These calculated values have been blurred a little, so none is exact

Q: What does approximate DFT-HSE06 give for a S–H defect pair (S_O–H_i) in monoclinic hafnium oxide in #14 (remark: a level of S_O–H_i may be missing)?
A: The pair binding energy (> 0 is attractive) for S_O^{••} + H_i^{•} ⇌ (S_O-H_i)^{•••} is -0.33 eV.

Q: What does approximate DFT-HSE06 give for an Al–F defect pair (Al_Ga–F_N) in wurtzite gallium nitride?
A: The pair binding energy (> 0 is attractive) for Al_Ga^{×} + F_N^{×} ⇌ (Al_Ga-F_N)^{×} is 0.43 eV.